Estimated by a model fitted to DFT

We ran estimated HSE06 on N on O's site next to Zn on Si's site in alpha-quartz SiO2 (space group P3221) and found that its binding energy for all-neutral constituents is 2.73 eV.
We ran surrogate HSE06 on the nearest-neighbour configuration of W on the Hf sublattice and the Se_O substitutional defect in ferroelectric orthorhombic HfO2 (remark: shallow levels aren't counted) and found that its transition level above valence band (-1/-2) is 4.97 eV.
When Bi atom at an interstitial site in the +3 charge state in AlN (wurtzite) is calculated with estimated r2SCAN, the activation energy for migration is 1.76 eV.
We ran ML-estimated HSE06 on a nearest-neighbor pair of Mo at an Al site and a C_As substitution in zinc-blende AlAs (remark: shallow levels aren't counted) and found that its transition level for +1/0 relative to the VBM is 0.71 eV.
When P(i) in the +3 charge state in InGaZnO4 (space group P2/m) (ordered crystalline) is calculated with ML-r2SCAN, the migration enthalpy is 1.69 eV.
We ran ML-estimated HSE06 on a complex of boron substituting for carbon and a copper atom occupying a carbon site in 4H-SiC (space group P63mc) (remark: shallow levels aren't counted) and found that its ε(0/-1) referenced to the valence band edge is 1.24 eV.
When C on O moving with a neighbouring V_O in the 0 charge state in GeO2 (rutile) is calculated with surrogate HSE06, the energy barrier for diffusion (excluding formation) is 2.92 eV.
When a single C interstitial immediately neighbouring C substituting for Ge in diamond-cubic Ge (space group Fd-3m) is calculated with ML-predicted HSE06 (remark: shallow levels aren't counted), the transition level above valence band (0/-1) is 0.73 eV.
When the nearest-neighbour configuration of Li substituting for La and the Ga-on-La substitution in rhombohedral LaAlO3 is calculated with surrogate HSE06 (remark: shallow levels aren't counted), the -1/-2 thermodynamic level (from VBM) is 0.8 eV.
We ran surrogate HSE06 on a nearest-neighbor pair of a Fe_i interstitial and an extra, interstitial Co atom in orthorhombic Si2N2O and found that its binding energy (positive if they attract) (Co_i(-1) + Fe_i(0) → Co_i–Fe_i(-1)) is 0.88 eV.
When a nearest-neighbor pair of P substituting for Te and Al replacing a Zn atom in zinc-blende ZnTe is calculated with ML-predicted HSE06, the neutral binding energy is 2.91 eV.
We ran ML-HSE06 on Te in place of one O atom paired with a vacancy on the O site in rutile SnO2 and found that its complex binding energy, Te_O(+4) + v_O(+2) → Te_O–v_O(+6) is -1.25 eV.
When the nearest-neighbour pair of the F interstitial and a vacancy on the Ga sublattice in β-Ga2O3 is calculated with ML-predicted HSE06, the reaction energy gain for v_Ga(-3) + F_i(-1) → v_Ga–F_i(-4) is -0.46 eV.
We ran estimated HSE06 on Mo atom at an interstitial site carrying total charge +3 in tetragonal ZrO2 and found that its migration barrier is 2.59 eV.
When a single Mg atom replacing Zr next to one Li atom in place of a host Hf atom in Hf0.5Zr0.5O2 in hafnia's polar orthorhombic form, with Hf and Zr in alternate (001) planes is calculated with ML-estimated HSE06, the complex binding energy, Li_Hf(0) + Mg_Zr(-2) → Li_Hf–Mg_Zr(-2) is 0.84 eV.
When the Ag_Ga-Sn_Ga pair in wurtzite GaN (space group P63mc) is calculated with ML-predicted HSE06 (remark: shallow levels aren't counted), the +1/0 level, VBM-referenced is 0.5 eV.
When an empty Al lattice site paired with one Li atom in place of a host Al atom at nearest-neighbour distance in θ-Al2O3 (space group C2/m) is calculated with ML-estimated HSE06, the binding energy, neutral complex from neutral partners is 1.05 eV.
When substitutional Cl on the O site immediately neighbouring As substituting for O in zircon, ZrSiO4 is calculated with ML-predicted HSE06, the binding energy of the neutral pair is 3.69 eV.
When chromium migration by the interstitial mechanism in Si (space group Fd-3m) (diamond-cubic, charge 0) is calculated with ML-estimated r2SCAN, the migration barrier is 0.98 eV.
When the interstitial Cu atom in charge state 0 in YF3 (space group Pnma) (orthorhombic) is calculated with surrogate r2SCAN, the energy barrier for diffusion (excluding formation) is 0.74 eV.
We ran surrogate HSE06 on Fe on Ti's site next to interstitial Ni in rutile TiO2 (space group P42/mnm) and found that its charge-conserving binding energy for Fe_Ti(-1) + Ni_i(+2) → Fe_Ti–Ni_i(+1) is 0.33 eV.
When interstitial Nb, q = +4 in ZnSe (zinc-blende) is calculated with surrogate HSE06, the energy barrier for diffusion (excluding formation) is 1.6 eV.
When Ag substituting for Zn directly beside an extra Co atom between lattice sites in wurtzite ZnO is calculated with estimated HSE06, the binding energy (positive if they attract) (Ag_Zn(-1) + Co_i(+1) → Ag_Zn–Co_i(0)) is 0.91 eV.
We ran estimated HSE06 on C substituting for N paired with In substituting for Si in β-Si3N4 and found that its energy gain upon C_N(+1) + In_Si(+1) → C_N–In_Si(+2) is 1.27 eV.